# Predictions of a model fitted to DFT for real and hypothetical materials

Calculations on bcc Ta(110)/cubic Fe(111) with ML-r2SCAN+rVV10 (remark: this method failed a lab check) yield an interface separation energy of 4.58 J/m². With ML-r2SCAN, we obtain for a (010)-oriented surface of double perovskite La2MgTiO6 a surface energy σ of 1.29 J/m². With an ML model of the study of adsorption in HSE06+D4 (starting from r2SCAN+rVV10's structures), we obtain for a (10-10)-oriented surface of MgV2Cr3P6 (P-3m1, #164) a ΔE_O* (HSE06+D4) of -0.75 eV. Calculations on Zn0.56Ge0.2In0.16Al0.08O1.32 glass with ML-r2SCAN+rVV10 (remark: a learned potential made the glass) yield an E_form of -1.79 eV/atom. Calculations on Co on Ga's site in Mg7Ga3Sb3S7 (Pmm2) (in the growth that favours it most) with ML-r2SCAN with HSE06 band edges (remark: further charges may be stable) yield a ΔHf (EF = E_VBM + Eg/2) of 1.08 eV. Calculations on LaDyInSbO6 (R3) with ML-r2SCAN+rVV10 yield a formation enthalpy of -2.68 eV/atom. With ML-r2SCAN+rVV10, we obtain for a (21-34)-oriented surface of YCu3S3 (R-3, #148) a VBM depth below vacuum of 4.55 eV. Calculations on a dilute Au solute in Hf (P63/mmc) with ML-r2SCAN yield an enthalpy of dissolution of the solute from its elemental form of -0.46 eV.